# Properties predicted by machine learning for possibly hypothetical materials (not simulated directly)

At the ML-r2SCAN+rVV10 level, an AuAl₂(111) contact to ML MoSSe (S side down) shows a work of adhesion W_adh for rigid separation of 0.76 J m-2.

At the ML-r2SCAN level, the (0001) trigonal Fe₄Sc₂O₉ surface [P3̄c1] shows an E_vac − E_VBM of 4.98 eV.

At the ML-HSE06 level, an oxygen interstitial (Oᵢ) in orthorhombic NInO₃ [Pnma] (remark: further charges may be stable) shows a (+1/0) level relative to the valence band maximum of 0.81 eV.

At the ML-r2SCAN level, hexagonal Zr₂GeSiSe₂ [P6₃/mmc] shows an enthalpy of formation of -1.08 eV/atom.

At the ML-HSE06 + spin-orbit coupling level, In0.25Al0.4375Ga0.3125N/Al0.875Ga0.125N on GaN(10−10) (remark: this method failed a lab check) shows a conduction band offset of Al₀.₈₇₅Ga₀.₁₂₅N with respect to In₀.₂₅Al₀.₄₃₇₅Ga₀.₃₁₂₅N of 1.16 eV.

At the ML-r2SCAN and r2SCAN+rVV10 level, GaPSe3O [P1] shows a static relative permittivity of 8.5.

At the ML-HSE06 level, monoclinic Sr₂MgUTl₃SeS₆ [C2/m] shows a predicted bandgap of 2.04 eV.

At the ML model of the study of adsorption in HSE06+D4 (starting from r2SCAN's structures) level, the (111) surface of NiTi11O24 [Fd-3m] shows a HSE06+D4 adsorption energy of hydrogen of -2.40 eV.

At the ML-r2SCAN+rVV10 level, SAgBi2 [P4/mmm] shows a Drude plasma frequency of 6.24 eV.

At the ML-HSE06 level, monoclinic CaAgSn₂Se₄ [P2/m] shows a predicted bandgap of 0.00 eV.

According to ML-r2SCAN+rVV10, trigonal TlSbSe₂ [P3̄m1] has a modulus of rigidity of 19.8 GPa.

According to ML-r2SCAN+rVV10, non-crystalline Sb₉Se₉₁ (remark: a learned potential made the glass) has an energy of formation from the elements of 0.05 eV/atom.

At the ML-r2SCAN and PBEsol+U level, Ba3HfSe5 [P4/mbm] shows an ion-clamped dielectric constant of 6.85.

At the ML-r2SCAN with HSE06 band edges level, a film of Rh₂P on AlN(0001) (remark: this method failed a lab check) shows an n-type Schottky barrier of 2.23 eV.

According to ML-r2SCAN, a dilute Al impurity in cubic calcium [Fm3̄m] has an enthalpy of solution from the pure element of -0.06 eV.

At the ML-r2SCAN+rVV10 level, tetragonal Ta₂Si(112) on TaN(101̄0) [P6̄2m] (remark: this method failed a lab check) shows an interface separation energy of 4.52 J m-2.

At the ML-r2SCAN level, rhombohedral LiRhS₂ [R3̄m] shows a CBM effective mass of 0.49 m₀.

According to ML-r2SCAN, NpTa7Sn4O24 [Pnnm] has an incompressibility of 115 GPa.

At the ML-r2SCAN with hybrid band edges level, amorphous ZnO on monolayer WS2 (remark: a learned potential made the glass; this method failed a lab check) shows a conduction band discontinuity (ZnO relative to WS₂) of 0.07 eV.

At the ML-r2SCAN level, the (103) tetragonal ordered Ge₀.₂Si₀.₈C surface [I4̄] shows an E_vac − E_VBM of 5.47 eV.

According to ML-HSE06+D3, monoclinic Au₂B₂Se₃S [C2] has an enthalpy of formation of -0.07 eV/atom.

At the ML model of the study of a defect (r2SCAN, against HSE06's band edges) level, an interstitial hydrogen atom (Hᵢ) in cubic Ra₂Si₃As₂O₁₆ [Fd3̄m] (remark: further charges may be stable) shows a mid-gap defect formation energy in the most favourable chemical-potential limit of 0.57 eV.

At the ML-HSE06 level, Gd(OH)2Cl [P-1] shows an ion-clamped dielectric constant of 3.19.

According to ML-r2SCAN, monoclinic Ti₈Cr₄Cu₉W₃ [P2/m] has a Drude plasma frequency of 2.27 eV.